Estimated by a model fitted to DFT

Q: What does ML-predicted r2SCAN+rVV10 give for orthorhombic NiGe(011)/tetragonal TiAl(001)?
A: The work of separation is 4.1 J/m².

Q: What does ML-predicted r2SCAN+rVV10 give for cubic SrPd2(100)/cubic PaIr3(100)?
A: The work of separation is 3.3 J/m².

Task: estimate the ML-predicted r2SCAN+rVV10 result for orthorhombic CrB4(001)/cubic Li(110).
Answer: work of separation 2.5 J/m²

Q: What does ML-predicted r2SCAN+rVV10 give for P63/m Nb3Se4(10-10) on P-3m1 Pr2O2S(0001) (remark: this method failed a lab check: work of separation)?
A: The work of separation is 1 J/m².

Task: estimate the ML-predicted r2SCAN+rVV10 result for tetragonal SnO2(101)/cubic Ba2MgWO6(111).
Answer: work of separation 1.5 J/m²

Q: What does ML-predicted r2SCAN+rVV10 give for cubic Cu3Au(110)/tetragonal CdZnTe2(100) [zincblende (110)] (remark: this method failed a lab check: work of separation)?
A: The work of separation is 1.3 J/m².

Q: What does ML-predicted r2SCAN+rVV10 give for cubic Al(100)/orthorhombic ScSi(010)?
A: The work of separation is 1.9 J/m².

Task: estimate the ML-predicted r2SCAN+rVV10 result for orthorhombic PtSi(100)/cubic AuZn(100).
Answer: work of separation 2.8 J/m²